Surrogate-model predictions for materials that may not exist (not calculations):

Formula & Method & Electron barrier [eV] \\
\hline
Cd(0001) on YTaO4(−111) (M′-fergusonite structure) & ML-r2SCAN+rVV10 with HSE06 band edges & 1.37 \\
Rh(001)/In₂O₃(011̄2) (corundum structure) stack & ML-r2SCAN+rVV10 with HSE06 band edges & 0.03 \\
Be(0001)/La-ended La₂SiO₅(010) (X1 oxyorthosilicate structure) stack & ML-r2SCAN+rVV10 with HSE06 band edges & 2.61 \\
Ag(001)/KTaO₃(110) (cubic perovskite structure) stack & ML-r2SCAN+rVV10 with HSE06 band edges & -0.40 \\